Values estimated by a neural network for materials that may not exist:

When monoclinic gallium orthotantalate (GaTaO4) (C2/m) (calculated at 300 K) is calculated with ML-r2SCAN, the isotopically pure lattice thermal conductivity is 9.1 W m-1 K-1.
When largely disordered Ba3Nb on top of a-HfSiO4 is calculated with ML-r2SCAN (remark: a learned potential made the glass; this method failed a lab check), the WF_eff is 3.53 eV.
We ran ML-r2SCAN+rVV10 on triclinic C14H24Ir6O12Se2Zn (P-1) and found that its hole effective mass is 7.3 m_0.
When Mo on V's site in Sr2V2O7 (C2/m) is calculated with ML-r2SCAN with HSE06 band edges (remark: further charges may be stable), the donor level (0/+1) above E_v is 3.80 eV.
We ran ML-r2SCAN+rVV10 on amorphous Si44Te41S15 (remark: a learned potential made the glass) and found that its formation energy E_f is -0.07 eV atom⁻¹.
We ran ML-HSE06 on Se on Ba's site in Ba7La14Zn5Se29S4 (Pc) (remark: further charges may be stable) and found that its donor level (0/+1) above E_v is 0.45 eV.
When Ge(110) with a NiP3 overlayer is calculated with ML-r2SCAN, the energy per unit interface area is 0.74 J/m².
We ran ML-r2SCAN with HSE06 band edges on V_La in orthorhombic LaWSbO6 (Pca21) (in the growth regime where the defect forms most readily) (remark: further charges may be stable) and found that its defect formation energy E^f for a mid-gap Fermi level is 2.59 eV.
When the GaAsP (37.5% P)/GaAsP (50% P) heterojunction on GaAs(001) is calculated with ML-HSE06 with spin–orbit coupling (remark: this method failed a lab check), the conduction band step from GaAs0.625P0.375 to GaAs0.5P0.5 is 0.06 eV.
When the (0001) surface of Ca3GeS3 (R-3) is calculated with ML-r2SCAN, the surface formation energy is 0.57 J/m².
When a-Ge–Te–Se (55 at.% Ge, 10 at.% Te and 35 at.% Se) is calculated with ML-r2SCAN+rVV10 (remark: a learned potential made the glass), the mass density (ρ) is 5.00 g/cm3.
We ran an ML model of a dielectric-dependent hybrid with spin–orbit coupling on the PbSnO3/PbZr0.5Ti0.5O3 heterojunction on SrSnO3(001) (remark: this method failed a lab check) and found that its valence band step from PbZr0.5Ti0.5O3 to PbSnO3 is -0.34 eV.